According to ML-r2SCAN shifted to the HSE06 gap, TlNiF5 (C2/c) has a refractive index at 589 nm for light polarized along c of 1.67.